crystal  space group  theory  intensity reflection coefficient at 550 nm [%]
BaPtAg  P21/c  ML-DFT-r2SCAN  41
Mg2RuIr3Ga4  P-4m2, tetragonal  ML-DFT-r2SCAN  59